LaCu2Au10 (space group Fmmm) by ML-r²SCAN → cohesive energy 3.80 eV/atom
KAcS2 (space group R-3m) by ML-r²SCAN → cohesive energy 4.78 eV/atom
LaW2As5 (space group P21/c) by ML-r²SCAN → cohesive energy 4.75 eV/atom
Li2WO3(SiO3) (space group P21/c) by ML-r²SCAN → cohesive energy 5.85 eV/atom
Sc3Zn9Si10Sb24 (space group P-6m2) by ML-r²SCAN → cohesive energy 3.01 eV/atom
Sn5MnBeSi (space group Pmm2) by ML-r²SCAN → cohesive energy 3.40 eV/atom
scandium thiophosphate (space group Cmc21) by ML-r²SCAN → cohesive energy 4.24 eV/atom
Sc6SiS4 (space group Cmcm) by ML-r2SCAN+rVV10 → cohesive energy 5.59 eV/atom